# A fitted model's guesses for real and hypothetical materials (not simulated directly)

MgSe₀.₆₈₇₅S₀.₃₁₂₅/InSb₀.₀₆₂₅As₀.₉₃₇₅ heterojunction on a (001) In₀.₄₃₇₅Ga₀.₅₆₂₅Sb substrate by ML-HSE06 + spin-orbit coupling -> predicted band gap of InAs₀.₉₃₇₅Sb₀.₀₆₂₅ 0.127 eV